Calculated results with some random noise added

## C [Fd-3m], Al on C's site next to Si on C's site
approximate HSE06 hybrid DFT results
binding energy of the complex for Al_C^• + Si_C^× ⇌ (Al_C–Si_C)^• (energy released on pairing): 1.48 eV

## α-quartz SiO2 [P3_221], C–Na complex (C_O–Na_i)
approximate HSE06 hybrid DFT results
remark: C_O–Na_i(+2) may not be converged
binding energy of the complex for C_O^• + Na_i^• ⇌ (C_O–Na_i)^•• (energy released on pairing): -0.21 eV

## 2H-WS2 [P6_3/mmc], C–Ta complex (C_S–Ta_W)
approximate HSE06 hybrid DFT results
binding energy of the complex for C_S′ + Ta_W′ ⇌ (C_S–Ta_W)′′ (energy released on pairing): -0.98 eV

## MgO, B–Ga complex (B_Mg–Ga_Mg)
approximate HSE06 hybrid DFT results
binding energy of the complex for neutral pair from neutral constituents (energy released on pairing): 1.29 eV

## GaN, Fe–S complex (Fe_Ga–S_N)
approximate HSE06 hybrid DFT results
binding energy of the complex for Fe_Ga′ + S_N^• ⇌ (Fe_Ga–S_N)^× (energy released on pairing): 0.81 eV

## diamond-cubic Ge [Fd-3m], Bi on Ge's site next to interstitial F
approximate HSE06 hybrid DFT results
binding energy of the complex for EF at midgap (energy released on pairing): 0.32 eV

## polar orthorhombic HfO2 [Pca2_1], N–Ta complex (N_O–Ta_Hf)
approximate HSE06 hybrid DFT results
remark: some electrons of N_O–Ta_Hf(-4) may be the host's own; some electrons of Ta_Hf(-3) may be the host's own
binding energy of the complex for N_O′ + Ta_Hf′′′ ⇌ (N_O–Ta_Hf)′′′′ (energy released on pairing): 0 eV

## zinc-blende AlAs [F-43m], O on As's site next to Si on Al's site
approximate HSE06 hybrid DFT results
binding energy of the complex for O_As^• + Si_Al^• ⇌ (O_As–Si_Al)^•• (energy released on pairing): -0.84 eV

## 4H-SiC [P6_3mc], B–P complex (B_Si–P_Si)
approximate HSE06 hybrid DFT results
binding energy of the complex for EF at the CBM (energy released on pairing): 0.71 eV

## Si, Bi–Zn complex (Bi_Si–Zn_Si)
approximate HSE06 hybrid DFT results
binding energy of the complex for Bi_Si^• + Zn_Si′′ ⇌ (Bi_Si–Zn_Si)′ (energy released on pairing): 1.54 eV

## alpha-Al2O3 [R-3c], C on Al's site next to Zn on Al's site
approximate HSE06 hybrid DFT results
binding energy of the complex for C_Al^•• + Zn_Al^• ⇌ (C_Al–Zn_Al)^••• (energy released on pairing): 0.45 eV

## AlN, O–N complex (O_N–N_i)
approximate HSE06 hybrid DFT results
remark: O_N–N_i(+2) is lower with its parts further apart; the host may rearrange around O_N–N_i(+2)
binding energy of the complex for O_N^• + N_i^• ⇌ (O_N–N_i)^•• (energy released on pairing): -1.28 eV

## bixbyite In2O3, Al–H complex (Al_In–H_i)
approximate HSE06 hybrid DFT results
binding energy of the complex for Al_In^× + H_i^• ⇌ (Al_In–H_i)^• (energy released on pairing): 0.17 eV

## monoclinic ZrO2 [P2_1/c], H–O complex (H_i–O_i)
approximate HSE06 hybrid DFT results
binding energy of the complex for H_i′ + O_i′′ ⇌ (H_i–O_i)′′′ (energy released on pairing): -0.18 eV

## hafnon (HfSiO4), Si–Si complex (Si_Hf–Si_Hf)
approximate HSE06 hybrid DFT results
remark: some electrons of Si_Hf–Si_Hf(-4) may be the host's own; Si_Hf–Si_Hf(-4) may not be converged
binding energy of the complex for EF at the CBM (energy released on pairing): 0.54 eV

## monoclinic InGaZnO4 [P2/m], Li–Si complex (Li_Zn–Si_Ga), ordered alloy phase
approximate HSE06 hybrid DFT results
binding energy of the complex for neutral pair from neutral constituents (energy released on pairing): 3.6 eV

## monoclinic ordered Hf0.5Zr0.5O2 [Pc], Mg–W complex (Mg_Hf–W_Hf), ordered alloy phase
approximate HSE06 hybrid DFT results
remark: some electrons of Mg_Hf–W_Hf(-6) may be the host's own; Mg_Hf–W_Hf(-6) may not be converged; some electrons of W_Hf(-4) may be the host's own
binding energy of the complex for Mg_Hf′′ + W_Hf′′′′ ⇌ (Mg_Hf–W_Hf)′′′′′′ (energy released on pairing): -1.14 eV

## zircon (ZrSiO4), F–vacancy complex (F_O–V_Si)
approximate HSE06 hybrid DFT results
remark: F_O–v_Si(+1) can rearrange into a lower defect; the host may rearrange around F_O–v_Si(+1); F_O–v_Si can rearrange into a lower defect; v_Si(0) can rearrange into a lower defect; the host may rearrange around v_Si(0); v_Si can rearrange into a lower defect
binding energy of the complex for F_O^• + V_Si^× ⇌ (F_O–V_Si)^• (energy released on pairing): 1.5 eV

## beta-Ga2O3 [C2/m], C–F complex (C_O–F_O)
approximate HSE06 hybrid DFT results
binding energy of the complex for neutral pair from neutral constituents (energy released on pairing): 1.07 eV

## rutile SnO2, In–N complex (In_Sn–N_O)
approximate HSE06 hybrid DFT results
remark: In_Sn–N_O(+4) may not be converged; N_O(+4) may not be converged; the host may rearrange around N_O(+4)
binding energy of the complex for In_Sn^× + N_O^•••• ⇌ (In_Sn–N_O)^•••• (energy released on pairing): 3.15 eV

## GaAs, N–vacancy complex (N_As–V_Ga)
approximate HSE06 hybrid DFT results
remark: v_Ga can rearrange into a lower defect
binding energy of the complex for N_As^× + V_Ga′ ⇌ (N_As–V_Ga)′ (energy released on pairing): 0.44 eV

## zinc-blende GaP [F-43m], Cd on Ga's site next to a vacancy of P
approximate HSE06 hybrid DFT results
remark: v_P can rearrange into a lower defect
binding energy of the complex for Cd_Ga′ + V_P^× ⇌ (Cd_Ga–V_P)′ (energy released on pairing): 0.98 eV

## hexagonal La2O3 [P-3m1], Ge–O complex (Ge_La–O_i)
approximate HSE06 hybrid DFT results
remark: the host may rearrange around Ge_La–O_i(-3)
binding energy of the complex for Ge_La′ + O_i′′ ⇌ (Ge_La–O_i)′′′ (energy released on pairing): 0.81 eV

## zincblende Si0.5Ge0.5 [F-43m], germanium divacancy (V_Ge–V_Ge), ordered alloy phase
approximate HSE06 hybrid DFT results
remark: v_Ge–v_Ge(-1) can rearrange into a lower defect; v_Ge(0) can rearrange into a lower defect; v_Ge(-1) can rearrange into a lower defect
binding energy of the complex for V_Ge′ + V_Ge^× ⇌ (V_Ge–V_Ge)′ (energy released on pairing): 1.8 eV